Approximate values from a learned model for known or invented materials (not calculations).

Compound & Symmetry & System & Theory & Barrier height for migration [eV] \\
\hline
CdInPSe & R3m & Se migration by the interstitial mechanism, path: the easiest & ML-HSE06 on a learned potential's paths & 0.6 \\